Q: What does ML-r²SCAN give for SiO2/HfO2 (amorphous, oxide dipole layer with Al/Sc = 75/25) (remark: a learned potential made the glass; this method failed a lab check; the HfO2 is largely crystalline)?
A: The threshold voltage shift ΔVth is 0.070 V.

Task: estimate the ML-r2SCAN+rVV10 result for NdTe23Mo9W6 in C2221, #20 (remark: 4f levels left out).
Answer: estimated VBM–CBM gap 0.12 eV